## amorphous Mg58La24Ta18 oxide
an ML model of a learned potential results
density ρ: 5.35 g/cm3

## melt-quenched amorphous Al-Y-Ti-O-N (cation ratio Al:Y:Ti = 48:46:6, N/(N+O) = 0.1)
an ML model of a learned potential results
density ρ: 4.12 g/cm3

## amorphous As51Sb12Se37
an ML model of a learned potential results
density ρ: 4.62 g/cm3

## melt-quenched amorphous Sb–Te (19 at.% Sb and 81 at.% Te)
an ML model of a learned potential results
density ρ: 6.07 g/cm3

## melt-quenched amorphous Ga–Si–Te–Se (7 at.% Ga, 14 at.% Si, 70 at.% Te and 9 at.% Se)
an ML model of a learned potential results
density ρ: 4.91 g/cm3

## melt-quenched amorphous Ga–Si–Se (13 at.% Ga, 14 at.% Si and 73 at.% Se)
an ML model of a learned potential results
density ρ: 3.82 g/cm3

## amorphous As27Si12Se61
an ML model of a learned potential results
density ρ: 3.77 g/cm3

## melt-quenched amorphous Si-Al-O-N (cation ratio Si:Al = 63:37, N/(N+O) = 0.12)
an ML model of a learned potential results
density ρ: 2.52 g/cm3

## melt-quenched amorphous Mg-Si-Y-O-N (cation ratio Mg:Si:Y = 41:33:26, N/(N+O) = 0.07)
an ML model of a learned potential results
density ρ: 3.56 g/cm3

## melt-quenched amorphous Si-Ta-Y-O-N (cation ratio Si:Ta:Y = 58:28:14, N/(N+O) = 0.09)
an ML model of a learned potential results
density ρ: 4.23 g/cm3

## amorphous Ge52Mg37Ti6Ta5 oxide
an ML model of a learned potential results
density ρ: 3.80 g/cm3

## melt-quenched amorphous SiSrYOx (Si:Sr:Y = 80:17:3)
an ML model of a learned potential results
density ρ: 2.69 g/cm3

## melt-quenched amorphous Si0.57Sc0.43Ox
an ML model of a learned potential results
density ρ: 2.82 g/cm3

## melt-quenched amorphous Ga–As–Se (11 at.% Ga, 38 at.% As and 51 at.% Se)
an ML model of a learned potential results
density ρ: 4.44 g/cm3

## amorphous Te60Si8Se32
an ML model of a learned potential results
density ρ: 4.97 g/cm3

## melt-quenched amorphous Ga–Sb–Te (13 at.% Ga, 24 at.% Sb and 63 at.% Te)
an ML model of a learned potential results
density ρ: 5.75 g/cm3

## melt-quenched amorphous As–S (65 at.% As and 35 at.% S)
an ML model of a learned potential results
density ρ: 3.62 g/cm3

## amorphous Si57Y23Al20 oxide
an ML model of a learned potential results
density ρ: 3.02 g/cm3

## melt-quenched amorphous Sb–Te–Se (18 at.% Sb, 32 at.% Te and 50 at.% Se)
an ML model of a learned potential results
density ρ: 5.27 g/cm3

## melt-quenched amorphous SiYTiOx (Si:Y:Ti = 78:17:5)
an ML model of a learned potential results
density ρ: 2.67 g/cm3

## melt-quenched amorphous As–Se–S (12 at.% As, 19 at.% Se and 69 at.% S)
an ML model of a learned potential results
density ρ: 2.66 g/cm3

## melt-quenched amorphous Si-Ta-La-O-N (cation ratio Si:Ta:La = 41:34:25, N/(N+O) = 0.1)
an ML model of a learned potential results
density ρ: 5.40 g/cm3

## melt-quenched amorphous Ge–As–Te–S (26 at.% Ge, 10 at.% As, 32 at.% Te and 32 at.% S)
an ML model of a learned potential results
density ρ: 4.15 g/cm3

## melt-quenched amorphous Mg0.74La0.26Ox
an ML model of a learned potential results
density ρ: 4.18 g/cm3

## melt-quenched amorphous Si0.43Mg0.28Sc0.23Ta0.06Ox
an ML model of a learned potential results
density ρ: 3.25 g/cm3

## melt-quenched amorphous Ge–Sb–S (7 at.% Ge, 6 at.% Sb and 87 at.% S)
an ML model of a learned potential results
density ρ: 2.36 g/cm3

## melt-quenched amorphous Si-La-O-N (cation ratio Si:La = 54:46, N/(N+O) = 0.18)
an ML model of a learned potential results
density ρ: 4.59 g/cm3

## melt-quenched amorphous Ga–Si–As–Te (6 at.% Ga, 22 at.% Si, 39 at.% As and 33 at.% Te)
an ML model of a learned potential results
density ρ: 4.47 g/cm3

## melt-quenched amorphous Te0.71Sr0.29Ox
an ML model of a learned potential results
density ρ: 4.63 g/cm3

## melt-quenched amorphous SiAlTiOx (Si:Al:Ti = 84:9:7)
an ML model of a learned potential results
density ρ: 2.22 g/cm3

## melt-quenched amorphous Si-Y-O-N (cation ratio Si:Y = 81:19, N/(N+O) = 0.4)
an ML model of a learned potential results
density ρ: 3.20 g/cm3

## melt-quenched amorphous Ga–Ge–Si–Se (4 at.% Ga, 15 at.% Ge, 48 at.% Si and 33 at.% Se)
an ML model of a learned potential results
density ρ: 3.81 g/cm3